Neural-network predictions for materials that may not exist:

Crystal	Symmetry	Theory	Hyperbolic window width [eV]
Ti2CoGeSi3	Cmcm	ML-r2SCAN	0.000
Ni4Pt3Rh7V7Y7	Cm, #8	ML-r2SCAN	0.000
Al2Pd8Zr	Immm, #71	ML-r2SCAN	0.000
Y3Ta9Al2	Immm	ML-r2SCAN	0.000
BaGaPd5	P4/mmm, #123	ML-r2SCAN	0.000
GaIr12Nb4Pr2	P4/nmm, #129	ML-r2SCAN	0.000
AlInIr4Y2	P-3m1, #164	ML-r2SCAN	0.000
AlCo3Sc	R-3m, #166	ML-r2SCAN	0.000
Al2C2La	P-3m1, #164	ML-r2SCAN	0.782
Al2Ca2In2Ru4Sc5	Immm, #71	ML-r2SCAN	0.000
C2LaMn	Amm2, #38	ML-r2SCAN	0.002
AlMg	R3c, #161	ML-r2SCAN	0.000